Machine-learning estimates, not calculations

Within surrogate r2SCAN+rVV10, γ-Ni(110) covered by hexagonal dihafnium sulfide (10-10) is found to have a W_sep of 4.06 J/m².

Within surrogate r2SCAN+rVV10, trigonal magnesium antimonide (0001) covered by cubic magnesium stannide (111) is found to have a W_sep of 1.39 J/m².